Estimates from a network trained on simulations for real and hypothetical materials (not simulated directly):

ML-r2SCAN+rVV10 predicts that a single Ga ↔ In site swap in chalcopyrite InGaSb2 (charge: 0) has an energy to exchange two nearby atoms of 0.04 eV.

ML-DFT (r2SCAN) gives B and P on each other's sites in B16As8P7N in I-4 (charge: 0) an energy to exchange two nearby atoms of 1.85 eV.

ML-DFT (r2SCAN) predicts that a single S ↔ H site swap in Tm(SO4)(OH) in P21/c, No. 14 (charge: 0) has an energy to exchange two nearby atoms of 5.58 eV.

ML-DFT (r2SCAN) predicts that Pd and In on each other's sites in CaLa2MgInPd in P-62m (charge: 0) has an energy to exchange two nearby atoms of 0.60 eV.

ML-DFT (r2SCAN) gives a single Ni ↔ Pt site swap in Ga4Ni3Ag2BPt3 in Pmmm, No. 47 (charge: 0) an energy to exchange two nearby atoms of -0.06 eV.

ML-DFT (r2SCAN) predicts that a single Ni ↔ Si site swap in Hf2Ni2Si3 in P21/m, No. 11 (charge: 0) has an energy to exchange two nearby atoms of 1.77 eV.

ML-DFT (r2SCAN) gives a single Np ↔ Ba site swap in LiBaNpF8 in I-4, No. 82 (charge: 0) an energy to exchange two nearby atoms of 2.66 eV.

ML-DFT (r2SCAN) gives Ir and Ni on each other's sites in ScNiIr2 in Cmcm (charge: 0) an energy to exchange two nearby atoms of 0.12 eV.

ML-DFT (r2SCAN) gives a single Sc ↔ Mg site swap in LaSc2Mg3 in P4/mmm, No. 123 (charge: 0) an energy to exchange two nearby atoms of 0.42 eV.

ML-DFT (r2SCAN) gives a single Cs ↔ Cd site swap in Cs6Cd6Te11 in P1, No. 1 (charge: 0) an energy to exchange two nearby atoms of 1.43 eV.

ML-DFT (r2SCAN) gives Cu and In on each other's sites in InCu2P in I41/amd (charge: 0) an energy to exchange two nearby atoms of 1.39 eV.

ML-DFT (r2SCAN) gives a single Au ↔ Ni site swap in NiPt3Au12 in I4/mmm, No. 139 (charge: 0) an energy to exchange two nearby atoms of -0.05 eV.